Machine-learning estimates, not calculations

1. monoclinic HfO2 (space group P21/c), interstitial hydrogen adjacent to substitutional beryllium on the hafnium site: ML-HSE binding energy (positive if they attract) (Be_Hf(0) + H_i(+1) → Be_Hf–H_i(+1)) 1.01 eV
2. m-ZrO2, substitutional sodium on the zirconium site adjacent to substitutional nitrogen on the oxygen site: estimated HSE binding energy (positive if they attract) (N_O(+1) + Na_Zr(-3) → N_O–Na_Zr(-2)) 1.26 eV
3. zincblende SiC, substitutional phosphorus on the silicon site adjacent to substitutional chlorine on the carbon site: estimated HSE binding energy (positive if they attract) (Cl_C(+1) + P_Si(+1) + 2 e⁻ → Cl_C–P_Si(0)) 0.87 eV
4. cubic GaAs, substitutional tellurium on the arsenic site adjacent to substitutional phosphorus on the gallium site: ML-predicted HSE binding energy (positive if they attract) (Fermi level at mid-gap) 0.22 eV
5. theta-Al2O3, vacancy on the aluminum sublattice adjacent to substitutional sodium on the aluminum site: surrogate HSE (remark: shallow levels aren't counted) transition level above valence band (+2/+1) 0.04 eV
6. InGaZnO4 (space group P2/m), vacancy of Ga next to a vacancy of Zn, an ordered alloy: estimated HSE (remark: shallow levels aren't counted) transition level above valence band (-2/-4) 2.34 eV
7. β-Si3N4 (space group P63/m), Al on Si's site next to Y on Si's site: ML-estimated HSE binding energy (positive if they attract) (Al_Si(-1) + Y_Si(-1) → Al_Si–Y_Si(-2)) -0.72 eV
8. cubic Sc2O3 (space group Ia-3), substitutional fluorine on the oxygen site adjacent to substitutional barium on the scandium site: ML-predicted HSE (remark: shallow levels aren't counted) transition level above valence band (+1/0) 0.91 eV
9. diamond cubic Si, substitutional zirconium atom adjacent to a substitutional strontium atom: estimated HSE binding energy (positive if they attract) (Sr_Si(-1) + Zr_Si(0) → Sr_Si–Zr_Si(-1)) 0.56 eV
10. anatase TiO2, diffusion of titanium-site beryllium via titanium vacancies, 6- charge state: estimated r²SCAN migration barrier 1.91 eV
11. ZrSiO4 (space group I41/amd), F on O's site next to Sr on Si's site: ML-estimated HSE binding energy (positive if they attract) (F_O(-1) + Sr_Si(-2) → F_O–Sr_Si(-3)) 0.34 eV
12. zincblende ZnSe (space group F-43m), vacancy on the zinc sublattice adjacent to substitutional boron on the zinc site: estimated HSE (remark: shallow levels aren't counted) transition level above valence band (0/-1) 0.4 eV
13. HfZrO4 (space group Pc), substitutional tungsten on the hafnium site adjacent to substitutional calcium on the hafnium site, ordered alloy structure: surrogate HSE (remark: shallow levels aren't counted) transition level above valence band (-1/-2) 3.85 eV
14. α-quartz SiO2 (space group P3221), F on O's site next to S on O's site: ML-estimated HSE binding energy (positive if they attract) (F_O(-1) + S_O(0) → F_O–S_O(-1)) 0.72 eV
15. β-Ga2O3, carbon hopping between interstitial positions, 2- charge state: ML-predicted r²SCAN migration barrier 1.53 eV
16. wurtzite GaN (space group P63mc), C on N's site next to interstitial Mn: ML-HSE (remark: shallow levels aren't counted) transition level above valence band (+1/0) 2.27 eV
17. rutile SnO2 (space group P42/mnm), B on Sn's site next to Se on O's site: estimated HSE (remark: shallow levels aren't counted) transition level above valence band (0/-1) 1.78 eV
18. tetragonal SrTiO3 (space group I4/mcm), B on Ti's site next to F on O's site: estimated HSE (remark: shallow levels aren't counted) transition level above valence band (+1/0) 0.55 eV
19. La2O3 (space group P-3m1), Se migration by the interstitial mechanism, hexagonal, charge 0: estimated r²SCAN migration barrier 0.75 eV
20. C (space group Fd-3m), Ge on C's site next to Sc on C's site: ML-predicted HSE (remark: shallow levels aren't counted) transition level above valence band (0/-1) 3.52 eV
21. cubic InP (space group F-43m), substitutional tungsten on the indium site adjacent to substitutional aluminum on the indium site: surrogate HSE binding energy (positive if they attract) (Al_In(0) + W_In(+3) → Al_In–W_In(+3)) -0.09 eV
22. wurtzite ZnO (space group P63mc), interstitial manganese adjacent to substitutional silver on the zinc site: estimated HSE (remark: shallow levels aren't counted) transition level above valence band (+2/+1) 1.08 eV
23. rutile GeO2 (space group P42/mnm), substitutional silicon on the oxygen site adjacent to substitutional boron on the germanium site: estimated HSE binding energy (positive if they attract) (between neutral defects) 3.27 eV
24. 2H-WS2, substitutional copper on the tungsten site adjacent to substitutional carbon on the sulfur site: ML-estimated HSE binding energy (positive if they attract) (between neutral defects) 0.79 eV